Estimates for ideal, clean interfaces

the LuMg(110)/cubic CuI(110) interface was studied in ML-r2SCAN+rVV10 (remark: this method failed a lab check: work of separation), where its work of separation equals 1.5 J/m².